Estimated by a model fitted to DFT

We ran estimated HSE06 on a B atom occupying a Hf site paired with a Co interstitial in monoclinic HfO2 (space group P21/c) and found that its binding energy (positive if they attract) (B_Hf(0) + Co_i(+3) → B_Hf–Co_i(+3)) is 1.74 eV.

We ran estimated HSE06 on a single Sc atom replacing Al adjacent to a single Ta atom replacing Al in alpha-Al2O3 (space group R-3c) and found that its stabilization energy of the pair in Sc_Al(0) + Ta_Al(+2) → Sc_Al–Ta_Al(+2) is 0.18 eV.

When C on Zr's site next to Sr on Zr's site in monoclinic ZrO2 is calculated with surrogate HSE06, the binding energy (positive if they attract) (between neutral defects) is 1.91 eV.

We ran ML-hybrid DFT (HSE06) on vanadium (V, which isn't a vacancy) on Si's site next to vanadium (V, which isn't a vacancy) on Si's site in 4H-SiC (space group P63mc) and found that its pairing energy (neutral defects, energy released on pairing) is 0.48 eV.